Estimates from a network trained on simulations for known or invented materials:

| Compound | Symmetry | Method | Lowest plasmon energy [eV] |
|---|---|---|---|
| Cr2Hf9Ga | P4/mmm | ML-r²SCAN | 17 |
| PdAg5 | Immm | ML-r²SCAN | 9 |
| Y6MgRu5 | Immm | ML-r²SCAN | 12 |
| Ca2MgNi2 | P21/m | ML-r²SCAN | 9 |
| ZrTa2Ga4 | I4/mmm | ML-r²SCAN | 17 |
| Cs2Sc7Zn5SiTe3 | P6/m | ML-r²SCAN | 12 |
| Ti8Mn2V3Ge2O3 | Fmmm | ML-r²SCAN | 17 |
| Sc3P2Zn | P-3m1 | ML-r²SCAN | 16 |
| Ge2Rh3CaP4 | P-4m2 | ML-r²SCAN | 19 |
| CaY4Sb4 | C2/m | ML-r²SCAN | 15 |
| Mg8C2Sn | C2/m | ML-r²SCAN | 13 |
| LaMg9Al2 | I41/amd | ML-r²SCAN | 11 |
| Zr3Rh2B3 | Cmcm | ML-r²SCAN | 19 |
| RuRhPd2 | R3m | ML-r²SCAN | 9 |
| Th3In6Te3As2Se7 | I4/mmm | ML-r2SCAN+rVV10 | 13 |
| GeMgAg4Al2 | C2/m | ML-r²SCAN | 12 |
| GdScRuB6 | Pbam | ML-r²SCAN | 20 |
| La5SbTe4 | P31c | ML-r2SCAN+rVV10 | 12 |
| Ta5N2 | C2/c | ML-r²SCAN | 22 |
| Hf9Al10Ni6Pd6Au8 | P3m1 | ML-r²SCAN | 15 |
| YHf6ZrIn2Cu2 | I4mm | ML-r²SCAN | 15 |
| Ir2AuB2 | I4/mmm | ML-r²SCAN | 20 |
| Sc4Pd3H2 | C2/m | ML-r²SCAN | 12 |
| SrTa6Se8 | R-3 | ML-r²SCAN | 20 |
| SrAg5Y2 | Immm | ML-r²SCAN | 10 |
| LaRhIrSnP | P4/nmm | ML-r²SCAN | 16 |
| La3Rh8Au | P-6m2 | ML-r²SCAN | 10 |
| BeCuSi3 | I4mm | ML-r²SCAN | 18 |
| Y3CrPd12 | P4/mmm | ML-r²SCAN | 9 |
| Ti3MnRh2Ga3 | P-62m | ML-r²SCAN | 15 |
| Nb3Au | Pm-3m | ML-r²SCAN | 15 |
| Sc6Al5Zn5Fe4C5 | P3m1 | ML-r²SCAN | 15 |